Estimated by a model fitted to DFT

tetragonal PbClF (001)/tetragonal ZrO2 (001) | ML-estimated r²SCAN+rVV10 | work of separation 0.31 J m-2
B1 NaI (100)/tetragonal KAlF4 (001) | ML-estimated r²SCAN+rVV10 | work of separation 0.16 J m-2
hexagonal Tc (10-10)/orthorhombic VB (001) | ML-estimated r²SCAN+rVV10 | work of separation 5.75 J m-2
orthorhombic Cu3Sn (100)/hexagonal LiO (0001) | ML-estimated r²SCAN+rVV10 (remark: this method failed a lab check: work of separation) | work of separation 0.99 J m-2
orthorhombic Ni3B (011)/cubic Ba3SnO (100) | ML-estimated r²SCAN+rVV10 | work of separation 2.32 J m-2
Pnma Ir2Si(100) on P4/nmm LaSF(101) | ML-estimated r²SCAN+rVV10 (remark: this method failed a lab check: work of separation) | work of separation 1.82 J m-2
P3221 SiO2(01-11) on Fm-3m SrCl2(110) | ML-estimated r²SCAN+rVV10 | work of separation 1.08 J m-2
P63/mmc Zr2InN(0001) on P6/mmm HfB2(10-11) | ML-estimated r²SCAN+rVV10 | work of separation 4.38 J m-2
trigonal Sb2Te (0001)/cubic HfO2 (111) | ML-estimated r²SCAN+rVV10 (remark: this method failed a lab check: work of separation) | work of separation 0.3 J m-2
fcc Pt (111)/rhombohedral FeBO3 (0001) | ML-estimated r²SCAN+rVV10 (remark: this method failed a lab check: work of separation) | work of separation 1.05 J m-2
P21/c MoO2(100) on Immm RbO(011) | ML-estimated r²SCAN+rVV10 (remark: this method failed a lab check: work of separation) | work of separation 0.45 J m-2
Hf (0001)–δ-MoN-type MoN (10−10) interface | ML-estimated r²SCAN+rVV10 (remark: this method has passed no lab check, and failed one on pairs that react) | work of separation 4.33 J m-2
tetragonal WSi2 (001)/monoclinic Sc2Si2O7 (110) | ML-estimated r²SCAN+rVV10 (remark: this method failed a lab check: work of separation) | work of separation 1.27 J m-2
Fm-3m Pd(110) on Fm-3m K2Te(110) | ML-estimated r²SCAN+rVV10 (remark: this method failed a lab check: work of separation) | work of separation 1.25 J m-2
Cu3Au (111)–A-type sesquioxide-type La2O3 (0001) interface | ML-estimated r²SCAN+rVV10 (remark: this method failed a lab check: a work of adhesion's change between two substrates) | work of separation 0.89 J m-2
α-MoGe2 (001)/tetragonal HfO2 (101) | ML-estimated r²SCAN+rVV10 (remark: this method failed a lab check: work of separation) | work of separation 1.77 J m-2